Estimates from a network trained on simulations for possibly hypothetical materials

Q: What does ML-r2SCAN give for amorphous Sn52Ge29Ga19 oxide (remark: a learned potential made the glass)?
A: The static dielectric constant is 12.